Calculated results with some random noise added

At the approximate HSE06 level, the C_O substitutional defect next to Ga substituting for Al in α-Al2O3 (remark: C_O–Ga_Al(+4) may not be converged; C_O(+4) may not be converged) shows an energy released by the reaction C_O(+4) + Ga_Al(0) → C_O–Ga_Al(+4) of 0.07 eV.
According to approximate HSE06, a complex of Lu at a Hf site and a S atom occupying an O site in baddeleyite-type HfO2 (remark: a level of Lu_Hf–S_O may be missing) has a binding energy (Fermi level at mid-gap) of 0 eV.
At the approximate HSE06 level, substitutional C on the N site adjacent to Zn substituting for Al in wurtzite AlN shows a neutral complex dissociation energy of 1.16 eV.
According to approximate HSE06, an empty Si lattice site and a single In atom replacing Si side by side in diamond cubic Si has a Fermi-level-dependent binding energy at the valence band's top of 2.39 eV.
According to approximate HSE06, the first-neighbour pair formed by Fe occupying one Ga site and an empty Ga lattice site in wurtzite GaN has a binding energy (positive if they attract) (between neutral defects) of 0.24 eV.
At the approximate HSE06 level, phosphorus in place of one silicon atom next to the silicon vacancy in 3C-SiC (remark: P_Si–v_Si(+1) can rearrange into a lower defect; P_Si–v_Si can rearrange into a lower defect; v_Si can rearrange into a lower defect) shows a defect-pair binding energy for P_Si(+1) + v_Si(0) → P_Si–v_Si(+1) of 0.45 eV.
At the approximate HSE06 level, the first-neighbour pair formed by H at an interstitial site and one Ga atom in place of a host Hf atom in HfZrO4 (space group Pc) (an ordered alloy) shows a stabilization energy of the pair in Ga_Hf(-1) + H_i(+1) → Ga_Hf–H_i(0) of 0.82 eV.